Properties predicted by machine learning for real and hypothetical materials.

crystal; symmetry; case; functional; result
film of GdB₆ on H-terminated diamond (100); -; -; ML-r2SCAN; interface energy 1.98 J m-2
tetragonal Ba₂₀Mg₆Zn₆In₃Pt₂; P4/mbm, #127; -; ML-r2SCAN; bulk elastic modulus 19.7 GPa
CuPtSbSe3; P212121; -; ML-r2SCAN; bulk elastic modulus 55 GPa
monoclinic Sr₂ZrBi₂S₇; Cm, #8; (110) surface; ML-r2SCAN+rVV10; ionization energy 5.65 eV